ML-r²SCAN+U predicts that AgCrF4 (Pban, No. 50) has a G of 23.9 GPa.

ML-r²SCAN+rVV10 with HSE06 band edges gives the K-ended KMgF3 (001) (cubic perovskite structure)/NiAl (110) interface an E_c − E_F at the interface of 4.36 eV.

ML-r²SCAN+rVV10 predicts that La at infinite dilution in C (P63/mmc, No. 194) has an E_sol relative to the pure solute element of 6.91 eV.

ML-r2SCAN gives an amorphous SiO2–HfO2 dielectric stack incorporating a layer of Dy–Cs–O with cation fractions of 75% Dy and 25% Cs (remark: a learned potential made the glass; this method failed a lab check; the HfO2 is largely crystalline) a gate threshold voltage shift of -0.739 V.

ML-r²SCAN+rVV10 predicts that Cs6BeTe4 (P42/nmc, No. 137) has a formation enthalpy of -1.14 eV atom⁻¹.

ML-DD-RSH-CAM gives a F vacancy defect (Vac_F) in CaSr2F6 (P-1, No. 2) (remark: further charges may be stable) an ε(−/0) − E_v of 9.34 eV.

ML-r²SCAN+rVV10 predicts that a (-121) slab of Li9Sn2HgIr4 (P-1, No. 2) has a vacuum work function of 3.52 eV.

ML-r2SCAN predicts that amorphous aluminum lanthanum oxide (Al0.55La0.45O1.5) (remark: a learned potential made the glass) has a ΔE_f of -3.38 eV atom⁻¹.

ML-r2SCAN predicts that a (103) slab of Pt4CuZn (P4/mmm, No. 123) has a vacuum work function of 5.29 eV.

ML-r2SCAN gives one manganese and one osmium atom with their lattice sites swapped in MnOs (Pm-3m, No. 221) (charge: 0) an energy cost of swapping two nearby atoms of 0.57 eV.

ML-r²SCAN+rVV10 predicts that hexagonal ZnO (11-20) grown on cubic Nb3Ge (100) (remark: this method failed a lab check) has a separation work of 2.96 J/m2.

ML-r²SCAN with hybrid band edges gives La0.8Hf0.2O1.6 on top of AlGaAs2 (remark: a learned potential made the glass; this method failed a lab check) a conduction-band offset (La0.8Hf0.2O1.6 minus AlGaAs2) of 1.37 eV.

ML-r2SCAN predicts that a (001) slab of TaV2B4 (Immm, No. 71) has an E_surf of 3.63 J/m2.

ML-r2SCAN predicts that NdGaO3 (R3c) has a direction-averaged coefficient of linear thermal expansion (CLTE) at room temperature of 8.8 ×10⁻⁶ K⁻¹.

ML-HSE06 gives Rh2CGe (Pbcm, No. 57) an estimated energy band gap of 0.00 eV.

ML-r²SCAN with HSE06 band edges predicts that Rh2Sb on BP(110) (remark: this method failed a lab check) has an E_c − E_F at the interface of 1.34 eV.

ML-HSE06 with spin–orbit coupling gives the Al0.0625In0.9375As/Ga0.625Al0.375Sb heterojunction, (001) orientation, at the in-plane lattice constant of GaSb (remark: this method failed a lab check) a valence-band offset (In0.9375Al0.0625As minus Al0.375Ga0.625Sb) of -0.45 eV.

ML-r²SCAN+rVV10 gives Cs3Te2Se (P-62m) an estimated energy band gap of 0.84 eV.

ML-r2SCAN gives Ta4Pt2InGe (P-4m2, No. 115) a bulk modulus K of 205 GPa.

ML-r2SCAN predicts that the (1-12) surface of Ca2LaTaO6 (P-1) has an ionization potential of 5.62 eV.

ML-HSE06 gives MnInGaFeSeF13 (P-1, No. 2) an estimated energy band gap of 2.39 eV.

ML-r²SCAN+rVV10 gives a (112) slab of Pt3InSn4 (P-4, No. 81) an E_surf of 1.03 J/m2.

ML-r2SCAN gives Sr2Cu3O5 (Pmmn, No. 59) a formation enthalpy of -1.67 eV atom⁻¹.

ML-r²SCAN+rVV10 predicts that orthorhombic K2PtS2 (001) grown on cubic PdCu3 (111), coincidence cell 3 (remark: this method failed a lab check) has a separation work of 0.62 J/m2.